Approximate values from a learned model (not calculations):

TiPtGaSi (space group Pmmm) by ML-r²SCAN => unscreened plasma frequency 4.82 eV
Al(001) in contact with BaWO4(001) by ML-r2SCAN+rVV10 (remark: this method failed a lab check) => ideal work of separation 0.59 J m⁻²
1L MoSSe (Se side down) in contact with Rh(100) by ML-r2SCAN+rVV10 => energy per unit area to separate the interface into unrelaxed slabs 1.57 J m⁻²
monoclinic Mn2Na2KO4 (space group P21/c, No. 14) by ML-r2SCAN+U => estimated band gap 1.59 eV
tetragonal Ti3GeCo (space group P4/mbm, No. 127) by ML-PBEsol => formation energy from the elements -0.52 eV per atom
orthorhombic AgCs4I3 (space group Cmmm, No. 65), (1 3 0)-oriented surface by ML-r2SCAN+rVV10 => surface energy per unit area 0.19 J m⁻²
tetragonal Zr3SiO8 (space group I-42m, No. 121), Zr self-interstitial (Zr_i) by ML-r2SCAN with HSE06 band edges (remark: further charges may be stable) => (+/0) thermodynamic transition level above the valence band edge 4.78 eV
a-Mg0.9Zn0.1O on a GaN substrate by ML-r2SCAN with hybrid band edges (remark: a learned potential made the glass; this method failed a lab check) => conduction band discontinuity (barrier for electrons) 0.64 eV
orthorhombic HgAg2SI2 (space group Cmc21, No. 36) by ML-r2SCAN and r2SCAN+rVV10 => static dielectric constant 9.2
monoclinic V3CsSe2S (space group P21/m, No. 11) by ML-r²SCAN => bulk modulus B 27.6 GPa
technetium in nickel at 800 K by ML-r²SCAN => intergranular segregation free energy -0.22 eV
cubic AcSb (space group Fm-3m, No. 225) by ML-PBEsol => shear modulus G 29.8 GPa
monoclinic Y3NdTe4O14 (space group C2, No. 5) by ML-r2SCAN+U => formation energy from the elements -2.48 eV per atom
Pt(110) on GdAlO3(100), fit 4 by ML-r2SCAN+rVV10 (remark: this method failed a lab check) => ideal work of separation 1.76 J m⁻²
hexagonal InSb (space group P63mc, No. 186), C atom occupying a Sb lattice site (C_Sb), defect formation energy minimized over growth conditions by ML-r2SCAN+rVV10 with HSE06 band edges (remark: further charges may be stable) => formation energy with the Fermi level at midgap 2.80 eV
film of NbAl3 on ZnSe(001) by ML-r2SCAN with HSE06 band edges (remark: this method failed a lab check) => Ec − EF at the interface 0.67 eV